Surrogate-model predictions for materials that may not exist.

When Ba3Lu on amorphous Al2O3 with 7 O/nm² between them is calculated with ML-DFT-r2SCAN (remark: a learned potential made the glass), the work of adhesion Wad for rigid separation is 2.47 J m-2.